Estimated by a model fitted to DFT

When ε-Ni3N(10-11) grown on hexagonal Ru(10-11) is calculated with estimated r²SCAN+rVV10, the work of separation is 4.52 J/m^2. We ran estimated r²SCAN+rVV10 on Fm-3m MgO(100) on I-4 ZnAl2Te4(100) and found that its work of separation is 0.19 J/m^2. When cubic CaO(100) grown on sillenite-type Bi12SiO20(100) is calculated with estimated r²SCAN+rVV10, the work of separation is 0.85 J/m^2. We ran estimated r²SCAN+rVV10 on ε-Ni3N(0001) grown on hexagonal Zn(10-10) and found that its work of separation is 3.8 J/m^2. We ran estimated r²SCAN+rVV10 on Al(111) bonded to YF3(010) (β-YF3 structure) (remark: this method failed a lab check: a work of adhesion's change between two substrates) and found that its work of separation is 0.26 J/m^2. When rhombohedral RbTmO2(10-14) grown on polar orthorhombic ZrO2(110) is calculated with estimated r²SCAN+rVV10, the work of separation is 1.65 J/m^2. When Fm-3m LiBr(110) on Cmc21 Rb2Se3(010) is calculated with estimated r²SCAN+rVV10, the work of separation is 0.33 J/m^2. We ran estimated r²SCAN+rVV10 on cubic Cu3Au(100) grown on orthorhombic SrH2(100) (remark: this method failed a lab check: work of separation) and found that its work of separation is 1.64 J/m^2. We ran estimated r²SCAN+rVV10 on tetragonal MnO2(101) grown on monoclinic MgMoO4(110) and found that its work of separation is 1.06 J/m^2. We ran estimated r²SCAN+rVV10 on Fm-3m ErAs(100) on Cmcm ZrGe2(001) and found that its work of separation is 1.29 J/m^2. We ran estimated r²SCAN+rVV10 on Pnma IrSi(010) on I-42m Cu2ZnGeSe4(101) (remark: this method failed a lab check: work of separation) and found that its work of separation is 1.88 J/m^2. When P6/mmm MgB2(10-11) on R-3m NaRhO2(10-14) is calculated with estimated r²SCAN+rVV10 (remark: this method failed a lab check: work of separation), the work of separation is 2.38 J/m^2. We ran estimated r²SCAN+rVV10 on CsCl-type TiRe(110) grown on cubic BaMoO3(100) and found that its work of separation is 3.36 J/m^2. We ran estimated r²SCAN+rVV10 on trigonal Ag2F(01-11) grown on tetragonal ZnF2(100) (remark: this method failed a lab check: work of separation) and found that its work of separation is 0.6 J/m^2. When P-6m2 WN(10-10) on C2/c MgGeO3(110) is calculated with estimated r²SCAN+rVV10 (remark: this method failed a lab check: work of separation), the work of separation is 0.79 J/m^2. We ran estimated r²SCAN+rVV10 on hexagonal Tb(10-11) grown on full-Heusler Co2FeAl(111) and found that its work of separation is 3.97 J/m^2. We ran estimated r²SCAN+rVV10 on cubic Nb3Al2C(110) grown on L12 ScRh3(110) and found that its work of separation is 5.38 J/m^2. We ran estimated r²SCAN+rVV10 on Bi(0001) bonded to O-ended PdCoO2(0001) (delafossite structure) (remark: this method has passed no lab check, and failed one on pairs that react) and found that its work of separation is 1.52 J/m^2. We ran estimated r²SCAN+rVV10 on Be(0001) bonded to V-ended V3Si(111) (A15 structure) (remark: this method has passed no lab check, and failed one on pairs that react) and found that its work of separation is 3.87 J/m^2. We ran estimated r²SCAN+rVV10 on Pm-3m LaMg(111) on Cmcm CaSO4(001) (remark: this method failed a lab check: work of separation) and found that its work of separation is 0.56 J/m^2. We ran estimated r²SCAN+rVV10 on Li(110) on NiGe(210) (MnP structure) (remark: this method has passed no lab check, and failed one on pairs that react) and found that its work of separation is 2.11 J/m^2. We ran estimated r²SCAN+rVV10 on β-SiB3(100) grown on cubic HfPdSn(100) and found that its work of separation is 3.28 J/m^2. When hexagonal Cd(10-10) grown on trigonal BaSb2O6(11-20) is calculated with estimated r²SCAN+rVV10 (remark: this method failed a lab check: work of separation), the work of separation is 1.12 J/m^2. We ran estimated r²SCAN+rVV10 on D019 Ti3Al(0001) grown on SnSe(010) (Cmcm) (remark: this method failed a lab check: work of separation) and found that its work of separation is 2.22 J/m^2.